ML estimates for possibly hypothetical materials (not first-principles results):

ML-DFT-PBEsol run on CaLa₁₄Sc [P4/mmm], (100) surface finished: surface formation energy = 0.78 J/m2
ML-DFT-r2SCAN run on AcW₂Hf [P3m1], (0001) surface finished: surface formation energy = 0.74 J/m2
ML-DFT-r2SCAN run on Hf₂W₂C₃ [C2/m], (101) surface finished: surface formation energy = 2.23 J/m2
ML-r2SCAN+rVV10 run on BaLa₄Se₆ [Cmcm], (130) surface finished: surface formation energy = 0.62 J/m2